Properties predicted by machine learning

Calculations on orthorhombic Y2Ta12V7Ga12Co (Immm) with ML-r2SCAN meta-GGA yield an ε2 at 1.5 eV excluding the intraband (Drude) term of 29.
Calculations on orthorhombic ZrLa6Cu5 (Cmmm) with ML-r2SCAN meta-GGA yield an ε2 at 1.5 eV excluding the intraband (Drude) term of 23.
With ML-r2SCAN meta-GGA, we obtain for cubic TiTaNiPt (F-43m) an ε2 at 1.5 eV excluding the intraband (Drude) term of 18.
With ML-r2SCAN meta-GGA, we obtain for trigonal ordered YAuSn0.5Si0.5 (P3m1) an ε2 at 1.5 eV excluding the intraband (Drude) term of 24.
Calculations on tetragonal Zr5Zn3 (P4/mmm) with ML-r2SCAN meta-GGA yield an ε2 at 1.5 eV excluding the intraband (Drude) term of 26.
Calculations on Sr2Cu2Ni (Cmmm) with ML-r2SCAN meta-GGA yield an ε2 at 1.5 eV excluding the intraband (Drude) term of 17.
With ML-r2SCAN meta-GGA, we obtain for triclinic Ni2Pd3Sn2 (P-1) an ε2 at 1.5 eV excluding the intraband (Drude) term of 20.
Calculations on orthorhombic SrNi2Sn6Au (Pmm2) with ML-r2SCAN meta-GGA yield an ε2 at 1.5 eV excluding the intraband (Drude) term of 34.